Estimates, from a fitted model

IIRC the ML-estimated Debye temperature Θ_D of Cu2TiO2Se (Imm2) is around 298 kelvin.

IIRC the ML-estimated Debye temperature Θ_D of Ir0.79P0.21 is around 283 kelvin.

IIRC the ML-estimated Debye temperature Θ_D of MgPd2Ag is around 280 kelvin.

IIRC the ML-estimated Debye temperature Θ_D of Bi0.03Y0.97VO4 is around 449 kelvin.